Values estimated by a neural network

When a-Hf24.8Lu9.6Zr5.6O30N30 is calculated with ML-r2SCAN+rVV10 (remark: a learned potential made the glass), the Young's modulus is 149 GPa.
We ran ML-r2SCAN on orthorhombic SrLiScGe3 [Pbam, #55] and found that its plasma frequency is 2.62 eV.
We ran ML-r2SCAN on a-ZrO2 with a crystalline RuOs overlayer, with 2 interfacial O atoms per nm² (remark: a learned potential made the glass) and found that its unrelaxed work of separation is 1.87 J/m².
We ran ML-HSE06 on Cr on Ga's site in Ga2SbAs [I-42d] (remark: further charges may be stable) and found that its transition level above valence band (0/-1) is 0.46 eV.
We ran ML-DD-RSH-CAM on a vacant antimony site (Vac_Sb) in triclinic Sb2Au2GeS4 [P-1, #2] (remark: further charges may be stable) and found that its transition level above valence band (0/-1) is 0.58 eV.
When a dilute Rh solute in In [I4/mmm] is calculated with ML-r2SCAN, the heat of solution from its element is -0.12 eV.
When orthorhombic Ba2InSbSe5 [Cmc2_1, #36] is calculated with ML-r2SCAN, the electronic permittivity is 7.76.
We ran ML-r2SCAN on nickel-molybdenum-phosphorus metallic glass (40 at.% Ni, 25 at.% Mo and 35 at.% P) (remark: a learned potential made the glass; the modulus is about 15% above a fully relaxed glass's) and found that its Young's modulus is 155 GPa.
We ran ML-r2SCAN on the monoclinic Ag8In3 (1 0 -6) surface [P2_1/m, #11] and found that its work function is 4.36 eV.
We ran ML-r2SCAN on tetragonal Y3Ir5Ga2 [P4/mbm, #127] and found that its shear modulus is 70 GPa.
When a neutral vacant selenium site (Vac_Se) in tetragonal Cs2MgSnSe4 [I-42m, #121] (Se-rich) is calculated with ML-r2SCAN, the formation energy is 2.03 eV.
When a-TbN/GaN is calculated with ML-r2SCAN with hybrid band edges (remark: a learned potential made the glass; this method failed a lab check; 4f levels left out), the electron barrier is 0.10 eV.
We ran ML-LDA on the (21-30) surface of Mg3Al [P63/mmc] and found that its work function is 3.87 eV.
We ran ML-r2SCAN on monoclinic TmP5O14 [C2/c, #15] and found that its electronic permittivity by r2SCAN is 2.59.
We ran ML-r2SCAN on monoclinic ordered Mg0.25Zn0.75Se [Pm, #6] and found that its bulk modulus is 60 GPa.
We ran ML-r2SCAN on a learned potential's paths on interstitial oxygen (O_i) diffusion in tetragonal Ba2CuHgO4 (Hg1201) [P4/mmm, #123] (ion charge: -2, path: the easiest) and found that its migration barrier is 1.02 eV.
When the β-(AlxGa1−x)2O3 (x = 0.375)–β-AlGaO3 heterointerface, coherently strained to (010)-oriented β-Al0.25Ga1.75O3 is calculated with an ML model of a dielectric-dependent hybrid+SOC (remark: this method failed a lab check), the hole barrier from the first layer into the second is 0.03 eV.
When cubic HfNiIrIn [F-43m, #216] is calculated with ML-r2SCAN, the plasma frequency is 2.12 eV.
When monolayer phosphorene on MoSi2(110) is calculated with ML-r2SCAN+rVV10, the unrelaxed work of separation is 1.70 J/m².
When the YInO3–KNbO3 heterointerface, coherently strained to (001)-oriented YInO3 is calculated with an ML model of a dielectric-dependent hybrid+SOC (remark: this method failed a lab check), the hole barrier from the first layer into the second is -0.10 eV.
When trigonal Sc2Ta3Nb2C5 [P3m1, #156] is calculated with ML-r2SCAN, the formation energy is -0.74 eV/atom.
When the Re(0001)/1L-WSe2 contact is calculated with ML-r2SCAN+rVV10 with HSE06 band edges (remark: this method failed a lab check), the electron barrier is 0.68 eV.
When Y2Hf3Zn2 [R3m] is calculated with ML-r2SCAN, the formation energy is -0.11 eV/atom.
When the cubic TeSn7 (2 1 0) surface [P-43m, #215] is calculated with ML-r2SCAN, the surface energy is 0.57 J/m2.